Compound	Symmetry	Functional	Formation energy per atom [eV/atom]
Y$_{4}$Ti$_{3}$V$_{4}$Cr$_{4}$Mo$_{3}$	R3m	ML-r²SCAN	0.10